Approximate values from a learned model for real and hypothetical materials

AgMg(110) deposited on AlF$_3$(10−10) by ML-r2SCAN+rVV10 (remark: this method failed a lab check) -> work of separation (WoS) 0.55 J/m2
potassium hexafluoropalladate(IV) [#139], (102) facet, from the bulk band edges by ML-r2SCAN -> E$_{vac}$ − E$_{VBM}$ 8.51 eV